Crystal; Symmetry; Method; Δn
AlF2; R3m; ML-HSE06+D3, of the electrons alone, at long wavelengths; 0.162
BaScCuCoO5; P4mm; ML-r2SCAN+U and HSE06; 0.183
C2H4N4S; P21/c; ML-r2SCAN, of the electrons alone, at long wavelengths; 0.289
RaScZnNbO6; R3; ML-r2SCAN meta-GGA; 0.084
InBr3; C2/m; ML-r2SCAN and r2SCAN+rVV10; 0.125
CaZrTiO5; P21/c; ML-r2SCAN meta-GGA; 0.104
MgBeSe2; F222; ML-r2SCAN meta-GGA; 0.020
Er(OH)2F; P21/m; ML-r2SCAN and r2SCAN+rVV10; 0.056